Surrogate-model predictions

Ti(10-10)/Ti3AlN(110) by estimated r2SCAN+rVV10 -> work of separation 4.28 J/m²
PrScO3(100)/BAs(110) by estimated r2SCAN+rVV10 -> work of separation 1.7 J/m²
TiW(100) [bcc (100)]/Ta2Si(211) by estimated r2SCAN+rVV10 -> work of separation 4.24 J/m²
Pd3S(001)/PdCoO2(0001) by estimated r2SCAN+rVV10 -> work of separation 3.4 J/m²
InSb(110)/KMgF3(100) by estimated r2SCAN+rVV10 -> work of separation 0.19 J/m²
As(0001)/RhTe(10-10) by estimated r2SCAN+rVV10 -> work of separation 0.38 J/m²
NdMg2(111)/hexagonal MoS2(0001) by estimated r2SCAN+rVV10 (remark: this method failed a lab check: work of separation) -> work of separation 1.32 J/m²
Li2Te(111)/K2PdCl4(111) by estimated r2SCAN+rVV10 -> work of separation 0.3 J/m²